Q: What does ML-r2SCAN+rVV10 give for Ge8BeTe4Se3 in R-3m?
A: The Drude plasma energy ħΩ_p is 1.58 eV.

Q: What does ML-r2SCAN give for Fe6Si2B in P-62m (remark: without LO-TO splitting)?
A: The highest phonon wavenumber at q = 0 (without LO–TO splitting) is 620 cm-1.

Q: What does ML-BEEF-vdW, on RPBE's structures give for the (01-15) surface of ZrHf2C2 in R-3m?
A: The O adsorption energy (BEEF-vdW) is -3.36 eV.

Task: estimate the ML-BEEF-vdW, on RPBE's structures result for Ti3CN2 (001) in Immm.
Answer: N adsorption energy (BEEF-vdW) 0.36 eV

Task: estimate the ML-r2SCAN result for Zr2ScFe3TeAs in I212121.
Answer: B0 125 GPa

Task: estimate the ML-r2SCAN with HSE06's shift result for amorphous Ge9Te11Se8S72 (at.%) (remark: a learned potential made the glass; this method failed a lab check).
Answer: predicted E_Tauc 1.70 eV

Q: What does ML-r2SCAN+rVV10 with HSE06 band edges give for Ge at the O position in Ba2OTe in P4/nmm (remark: further charges may be stable)?
A: The trap level Et − Ev (0/−) is 2.02 eV.

Q: What does ML-HSE06 give for Mn2Sn2O5 in Cmcm?
A: The predicted E_gap is 1.78 eV.

Q: What does ML-r2SCAN give for Cs6Te2PdPbS in Cmmm?
A: The hole eff. mass is 1.82 m_0.

Q: What does ML-r2SCAN give for In3Sn2Ru5O15 in Cmmm?
A: The intrinsic resistivity at 300 K is 65 μΩ·cm.

Q: What does ML-HSE06 + SOC give for the GaPSb (31.25% Sb)/SiGe (87.5% Ge) interface, (001) orientation, at the in-plane lattice constant of GaAs (remark: this method failed a lab check)?
A: The valence band offset Ev(GaP0.6875Sb0.3125) − Ev(Si0.125Ge0.875) is -0.30 eV.

Q: What does ML-r2SCAN give for ThRh (110) in Pm-3m?
A: The work function φ is 3.02 eV.

Task: estimate the ML-DD-RSH-CAM result for a Li-on-Np antisite defect in Li7NpO6 in R3 (remark: further charges may be stable).
Answer: trap level Et − Ev (0/−) 2.63 eV

Task: estimate the ML-HSE06 + SOC result for In0.1875Al0.125Ga0.6875P/InP on GaAs(110) (remark: this method failed a lab check).
Answer: valence band offset Ev(In0.1875Al0.125Ga0.6875P) − Ev(InP) -0.24 eV

Task: estimate the ML-r2SCAN result for the interface between crystalline AlV and HfO2 (remark: a learned potential made the glass; this method failed a lab check).
Answer: effective work function 3.71 eV

Q: What does ML-r2SCAN+rVV10 give for KPrMgCdS4 (10-13) in P3m1 (from the bulk band edges) (remark: 4f levels left out)?
A: The IP is 5.28 eV.